Estimated by a model fitted to DFT

{"formula": "Nb3B4 (001)/ditantalum nitride (10-10) stack", "xc": "estimated r2SCAN+rVV10", "work of separation [J m-2]": 4.1}
{"formula": "niobium disilicide (0001)/NbIr (101) stack", "xc": "estimated r2SCAN+rVV10", "work of separation [J m-2]": 4.7}
{"formula": "nickel monosilicide (001)/Nb3S4 (10-10) stack", "xc": "estimated r2SCAN+rVV10", "work of separation [J m-2]": 1.9}
{"formula": "R-3m PdCoO2(01-15) on P4mm PbTiO3(100)", "xc": "estimated r2SCAN+rVV10", "remark": "this method failed a lab check: work of separation", "work of separation [J m-2]": 1.6}
{"formula": "Nb3Au (100)/sodium (100) stack", "xc": "estimated r2SCAN+rVV10", "work of separation [J m-2]": 1.4}
{"formula": "C2/c Pd5B2(100) on Fm-3m Ni(110)", "xc": "estimated r2SCAN+rVV10", "work of separation [J m-2]": 3.8}
{"formula": "tetragonal yttrium disilicide (001)/MnIr (110) stack", "xc": "estimated r2SCAN+rVV10", "work of separation [J m-2]": 3.9}
{"formula": "nickel (001)/MnP-type platinum silicide (011) interface", "xc": "estimated r2SCAN+rVV10", "remark": "this method has passed no lab check, and failed one on pairs that react", "work of separation [J m-2]": 3.7}
{"formula": "pentamolybdenum trisilicide (100)/tin dioxide (100) stack", "xc": "estimated r2SCAN+rVV10", "remark": "this method failed a lab check: work of separation", "work of separation [J m-2]": 2.9}
{"formula": "I-42d MgSiAs2(110) on P4bm Ba2TiSi2O8(100)", "xc": "estimated r2SCAN+rVV10", "work of separation [J m-2]": 1.1}
{"formula": "calcium (001)/Al-terminated 211 MAX-type vanadium aluminum carbide (0001) interface", "xc": "estimated r2SCAN+rVV10", "remark": "this method has passed no lab check, and failed one on pairs that react", "work of separation [J m-2]": 1.6}
{"formula": "C2/m TaTe2(20-1) on Fm-3m Co2MnSn(111)", "xc": "estimated r2SCAN+rVV10", "work of separation [J m-2]": 1.8}